These calculated values have been blurred a little, so none is exact.

The short answer is that the approximate DFT-HSE06 migration barrier (in all three dimensions) for interstitial Ni (Ni_i) diffusion in garnet Y3Al5O12 (+2 charge state, unpaired electrons: 2) is about 0.32 eV.
The short answer is that the approximate DFT-HSE06 migration barrier (within the (0 0 1) plane) for interstitial Al (Al_i) diffusion in bulk 2H-tungsten disulphide (+1 charge state) (remark: r2SCAN's barrier changed by -0.12 eV from the smaller supercell to the larger, so it may not be converged in the cell's size) is 1.68 eV.
[approximate DFT-r2SCAN] The migration barrier (in all three dimensions) for interstitial Zn (Zn_i) diffusion in diamond-cubic silicon (+2 charge state) is 0.6 eV.
The entry for Ni migration by the interstitial mechanism in GeO2 (P3121, α-quartz, charge +1, unpaired electrons: 1) records the approximate DFT-HSE06 migration barrier (along [0 0 1]) as about 0.07 eV.
The migration barrier (in all three dimensions) obtained with approximate DFT-HSE06 for interstitial Cl (Cl_i) diffusion in zinc-blende ZnS (+1 charge state) is about 0.90 eV.
We consider interstitial Hf (Hf_i) diffusion in rutile germanium oxide (+2 charge state) (remark: At the lowest form or the saddle a carrier is only weakly bound, and spreads over much of the supercell), for which the approximate DFT-r2SCAN migration barrier (within the (0 0 1) plane) is 2.98 eV.
If you need the migration barrier (along [0 1 0]) for interstitial Zr (Zr_i) diffusion in orthorhombic yttrium trifluoride (+2 charge state, unpaired electrons: 2) (remark: If the spin changes on the way, to 0 unpaired electrons, the barrier in r2SCAN could be as low as 1.15 eV, or lower if opposite spins part; If the spin changes on the way, to 0 unpaired electrons, the barrier in HSE06 could be as low as 1.09 eV, or lower if opposite spins part), approximate DFT-r2SCAN gives about 0.6 eV.
Evaluating the migration barrier (along [0 1 0]) for interstitial Ta (Ta_i) diffusion in orthorhombic yttrium trifluoride (+2 charge state, unpaired electrons: 1) with approximate DFT-HSE06 gives about 1.6 eV.
